Estimates for ideal, clean interfaces

Crystal & Theory & Remark & Work of separation [J/m²] \\
\hline
P42/ncm AuBr(001) on P213 RuSi(100) & estimated r²SCAN+rVV10 & - & 0.67 \\
Fm-3m YH2(111) grown on Cmc2_1 Ag2GeS3(100) & estimated r²SCAN+rVV10 & this method failed a lab check: work of separation & 1.4 \\
Pnma LaCrO3(001) on Pnma CaTiO3(100) & estimated r²SCAN+rVV10 & - & 3 \\
P-42m AgIn5Se8(001) grown on F-43m GaAs(100) & estimated r²SCAN+rVV10 & - & 1.04 \\